# Predictions of a model fitted to DFT for possibly hypothetical materials

ML-r²SCAN+rVV10 and r²SCAN run on trigonal Y₇Cu₇Ge₂TeSe₁₅ (P3̄m1, no. 164) finished: Frohlich constant for electrons = 0.81
ML-r²SCAN+rVV10 and r²SCAN run on trigonal KSmTe₃S₂ (P3̄1c, no. 163) finished: Frohlich constant for electrons = 1.17
ML-r²SCAN+rVV10 and r²SCAN run on BaDy2Se4 (Fddd) finished: Frohlich constant for electrons = 1.69
ML-r²SCAN+rVV10 and r²SCAN run on ZrSnF6 (Imm2) finished: Frohlich constant for electrons = 8.5
ML-r²SCAN+rVV10 and r²SCAN run on RbTl2TaSe4 (I-42m) finished: Frohlich constant for electrons = 3.37
ML-r²SCAN run on tetragonal Sb₂SiSe₄ (P4₂/m, no. 84) finished: Frohlich constant for electrons = 0.91
ML-r²SCAN+rVV10 and r²SCAN run on rhombohedral GaBSb₂ (R3m, no. 160) finished: Frohlich constant for electrons = 0.0193
ML-r²SCAN run on tetragonal Sc₂SiO₅ (I4₁/amd, no. 141) finished: Frohlich constant for electrons = 2.56
ML-r²SCAN run on orthorhombic YLuCd₂O₆ (Pnma, no. 62) finished: Frohlich constant for electrons = 1.94
ML-r²SCAN+rVV10 and r²SCAN run on monoclinic K₂MoO₂S₂ (P2₁/c, no. 14) finished: Frohlich constant for electrons = 5.6
ML-r²SCAN run on monoclinic Ba₃(PO₄)₂ (C2/c, no. 15) finished: Frohlich constant for electrons = 4.1
ML-r²SCAN+rVV10 and r²SCAN run on monoclinic Li₆Ga₆Te₉SeS₂ (C2, no. 5) finished: Frohlich constant for electrons = 0.68
ML-r²SCAN run on trigonal Ba₅Pa₄O₁₅ (P3̄c1, no. 165) finished: Frohlich constant for electrons = 11.1
ML-r²SCAN run on orthorhombic RbTa₂Nb₄AgO₁₆ (Fmm2, no. 42) finished: Frohlich constant for electrons = 3.70
ML-r²SCAN run on tetragonal Ba₄AsPO (I4mm, no. 107) finished: Frohlich constant for electrons = 1.56
ML-r²SCAN run on monoclinic La₂Ti₂SiO₉ (P2₁/c, no. 14) finished: Frohlich constant for electrons = 5.2
ML-r²SCAN run on K2NaHoF6 (I4/m) finished: Frohlich constant for electrons = 5.7
ML-r²SCAN run on tetragonal Fr₂La₂Ti₃O₁₀ (I4/mcm, no. 140) finished: Frohlich constant for electrons = 3.13
ML-r²SCAN+rVV10 and r²SCAN run on tetragonal Ba₃TlSe₄Br (I4/mcm, no. 140) finished: Frohlich constant for electrons = 2.63
ML-r²SCAN run on monoclinic Ca₃Zn₂O₅ (P2₁/m, no. 11) finished: Frohlich constant for electrons = 1.92
ML-r²SCAN+rVV10 and r²SCAN run on monoclinic KSH (P2₁/m, no. 11) finished: Frohlich constant for electrons = 2.79
ML-r²SCAN run on monoclinic CrFe₄Mo₇O₃₀ (C2, no. 5) finished: Frohlich constant for electrons = 8.3
ML-r²SCAN run on cubic Ca₂AlNbO₆ (Fm3̄m, no. 225) finished: Frohlich constant for electrons = 3.56
ML-r²SCAN run on Sr2Ca4Pr4Zn3O15 (C2) finished: Frohlich constant for electrons = 2.61
ML-r²SCAN run on orthorhombic RbK₂AuO₂ (Pnnm, no. 58) finished: Frohlich constant for electrons = 5.1
ML-r²SCAN run on pyrochlore Y₂Pt₂O₇ finished: Frohlich constant for electrons = 1.57
ML-r²SCAN run on SrAgScS3 (P21/m) finished: Frohlich constant for electrons = 1.61
ML-r²SCAN+rVV10 and r²SCAN run on NaDySn2Ge2Se8 (P-3) finished: Frohlich constant for electrons = 1.36
ML-r²SCAN run on Ga2SiO5 (Pn-3) finished: Frohlich constant for electrons = 1.71
ML-r²SCAN run on LiAg2SbSeS3 (Pc) finished: Frohlich constant for electrons = 0.50
ML-r²SCAN+rVV10 and r²SCAN run on trigonal W₂MoSe₂O₄ (P3m1, no. 156) finished: Frohlich constant for electrons = 0.103
ML-r²SCAN run on tetragonal SrZrN₂ (P4/nmm, no. 129) finished: Frohlich constant for electrons = 1.37